Output of a DFT surrogate

We ran ML-r²SCAN on PbRa$_2$O$_4$ (No. 139) (at 300 K) and found that its constant-volume heat capacity is 1.97 MJ/(m³ K).
We ran ML-r²SCAN on NaClF4 (C2/c) (at 300 K) and found that its constant-volume heat capacity is 2.49 MJ/(m³ K).